{"formula": "Sc5Ge4", "sg": "Cmce", "xc": "ML-r²SCAN", "lattice vibrational free energy at 1000 K [meV per atom]": -373}
{"formula": "BeMgPdO4", "sg": "Imma", "xc": "ML-r2SCAN+U", "lattice vibrational free energy at 1000 K [meV per atom]": -129}
{"formula": "In3RhBa", "sg": "I4mm", "xc": "ML-r²SCAN", "lattice vibrational free energy at 1000 K [meV per atom]": -529}
{"formula": "Ga2O5Se", "sg": "Pbcm", "xc": "ML-r2SCAN+rVV10", "lattice vibrational free energy at 1000 K [meV per atom]": -202}
{"formula": "Al5As2PSe3", "sg": "Pmm2", "xc": "ML-r²SCAN", "lattice vibrational free energy at 1000 K [meV per atom]": -325}
{"formula": "BiCa2O3F", "sg": "C2", "xc": "ML-r2SCAN+U", "lattice vibrational free energy at 1000 K [meV per atom]": -289}
{"formula": "Bi3CuLa5", "sg": "P6_3/mcm", "xc": "ML-r2SCAN+rVV10", "lattice vibrational free energy at 1000 K [meV per atom]": -566}
{"formula": "V2Mo4O9", "sg": "P-3c1", "xc": "ML-r2SCAN+U", "lattice vibrational free energy at 1000 K [meV per atom]": -192}
{"formula": "BaGeSO6", "sg": "P312", "xc": "ML-r²SCAN", "lattice vibrational free energy at 1000 K [meV per atom]": -167}
{"formula": "Mg2BaSb2", "sg": "P-3m1", "xc": "ML-r2SCAN+rVV10", "lattice vibrational free energy at 1000 K [meV per atom]": -445}
{"formula": "Sr2Sb2O5", "sg": "P2_1/c", "xc": "ML-r²SCAN", "lattice vibrational free energy at 1000 K [meV per atom]": -309}
{"formula": "SnCuEr3S7", "sg": "Cmc2_1", "xc": "ML-r²SCAN", "lattice vibrational free energy at 1000 K [meV per atom]": -379}
{"formula": "Ni6HfGe6", "sg": "P6/mmm", "xc": "ML-r²SCAN", "lattice vibrational free energy at 1000 K [meV per atom]": -374}
{"formula": "Co2Ta4C", "sg": "Fd-3m", "xc": "ML-r²SCAN", "lattice vibrational free energy at 1000 K [meV per atom]": -342}
{"formula": "ThRbF5", "sg": "P2_1/c", "xc": "ML-r2SCAN+U", "lattice vibrational free energy at 1000 K [meV per atom]": -348}
{"formula": "Sr6ScIr2O12", "sg": "C2/m", "xc": "ML-r2SCAN+U", "lattice vibrational free energy at 1000 K [meV per atom]": -277}
{"formula": "PtMgTeO6", "sg": "P-31c", "xc": "ML-r²SCAN", "lattice vibrational free energy at 1000 K [meV per atom]": -170}
{"formula": "C10H14Ti2Cl4MnSe2O4", "sg": "P-1", "xc": "ML-r2SCAN+rVV10", "lattice vibrational free energy at 1000 K [meV per atom]": -43}
{"formula": "TiO(ClO3)2", "sg": "Cmc21", "xc": "ML-r2SCAN+rVV10", "lattice vibrational free energy at 1000 K [meV per atom]": -200}
{"formula": "LaB4O6(OH)2Cl", "sg": "Cc", "xc": "ML-r2SCAN+U", "lattice vibrational free energy at 1000 K [meV per atom]": -66}
{"formula": "MgCaBaSbP", "sg": "R-3c", "xc": "ML-r²SCAN", "lattice vibrational free energy at 1000 K [meV per atom]": -425}
{"formula": "Al5Sb4P", "sg": "Cmc2_1", "xc": "ML-r2SCAN+rVV10", "lattice vibrational free energy at 1000 K [meV per atom]": -352}
{"formula": "In3V2AsO12", "sg": "P3", "xc": "ML-r²SCAN", "lattice vibrational free energy at 1000 K [meV per atom]": -202}
{"formula": "Pb2CoVF10", "sg": "C2/c", "xc": "ML-r2SCAN+U", "lattice vibrational free energy at 1000 K [meV per atom]": -334}
{"formula": "copper manganese tin sulfide", "sg": "Pmn2_1", "xc": "ML-r²SCAN", "lattice vibrational free energy at 1000 K [meV per atom]": -376}
{"formula": "SrMgSbF", "sg": "P4/nmm", "xc": "ML-r2SCAN+rVV10", "lattice vibrational free energy at 1000 K [meV per atom]": -400}
{"formula": "Ag2ScInS4", "sg": "I-4", "xc": "ML-r2SCAN+rVV10", "lattice vibrational free energy at 1000 K [meV per atom]": -427}
{"formula": "Ba2SeCl2", "sg": "Immm", "xc": "ML-r2SCAN+rVV10", "lattice vibrational free energy at 1000 K [meV per atom]": -508}
{"formula": "In5CsS8", "sg": "C2/m", "xc": "ML-r²SCAN", "lattice vibrational free energy at 1000 K [meV per atom]": -410}
{"formula": "CrScBiO7", "sg": "P-3", "xc": "ML-r²SCAN", "lattice vibrational free energy at 1000 K [meV per atom]": -227}
{"formula": "Bi2RbBr7", "sg": "P-1", "xc": "ML-r2SCAN+rVV10", "lattice vibrational free energy at 1000 K [meV per atom]": -600}
{"formula": "RuMnNbGe", "sg": "Pccn", "xc": "ML-r²SCAN", "lattice vibrational free energy at 1000 K [meV per atom]": -353}